Li₄Al₄AgHg₂C₂ in P3̄m1, #164 / ML-r2SCAN, quasi-harmonic to first order / average linear CTE at room temperature (r2SCAN) 18.0 ppm/K
amorphous 33.3Nb₂O₅–57.3SiO₂–9.3CaO (mol%) / ML-r2SCAN with HSE06's shift (remark: a learned potential made the glass; this method failed a lab check) / estimated optical band gap (Tauc) 4.51 eV
SrTeO4 in P21/c / ML-DFT-r2SCAN / Tr(κL)/3 of the isotopically pure material at room temperature (BTE, r2SCAN functional) 2.36 W/m·K
W₅₃In₄₂Ta₅ metallic glass / ML-DFT-r2SCAN (remark: a learned potential made the glass) / ΔE_form 0.49 eV per atom
Cmce KO(010) on R-3m Bi4Te3(10-11) / ML-r2SCAN+rVV10 (remark: this method failed a lab check) / W_sep 0.37 J m-2
Si0.96875Ge0.03125/Zn0.75Mg0.25Se on Ge(001) / ML-HSE06 with spin–orbit coupling (remark: this method failed a lab check) / electron barrier from Si₀.₉₆₈₇₅Ge₀.₀₃₁₂₅ into Zn₀.₇₅Mg₀.₂₅Se 0.65 eV
CaSe2O5 in P63 / ML-DFT-r2SCAN / mean linear CTE at room temperature 16.3 ppm/K
tetragonal BiOCl(001) on an orthorhombic MoO₃(100) substrate / ML-r2SCAN+rVV10 with HSE06 band edges / hole barrier from BiOCl into MoO₃ 1.33 eV
Sc₅Sn₃ in contact with SiGe(110) / ML-DFT-r2SCAN / interfacial energy γ -0.14 J m-2
hexagonal SrPd₅(101̄0)/hexagonal Nb₃Te₄(101̄0) / ML-r2SCAN+rVV10 (remark: this method failed a lab check) / W_sep 2.31 J m-2
LaScO₃/BaSn₀.₅Ge₀.₅O₃ heterojunction, (001) orientation, at the in-plane lattice constant of KTaO₃ / an ML model of a dielectric-dependent hybrid with spin–orbit coupling (remark: this method failed a lab check) / hole barrier from LaScO₃ into BaSn₀.₅Ge₀.₅O₃ 0.23 eV
RbBi₂Se₃Cl in P2₁/m, #11, bismuth vacancy (V_Bi), growth conditions most conducive to defect formation / ML-r2SCAN+rVV10 with HSE06 band edges (remark: further charges may be stable) / midgap formation energy 1.55 eV
Fd-3m Fe3O4(100) on P-4m2 AlInP2(100) [zincblende (110)] / ML-r2SCAN+rVV10 with HSE06 band edges (remark: this method failed a lab check) / Ec − EF at the interface 1.07 eV
ZrNi₂Ga in contact with 3C-SiC(110) / ML-DFT-r2SCAN / interfacial energy γ 1.71 J m-2
Ir(001)/Sc₂O₃(110) (bixbyite type) interface / ML-r2SCAN+rVV10 with HSE06 band edges / Ec − EF at the interface 2.71 eV
Nb₂CS₂/1L-PdSe₂ contact / ML-r2SCAN+rVV10 with HSE06 band edges (remark: this method failed a lab check) / Ec − EF at the interface 1.73 eV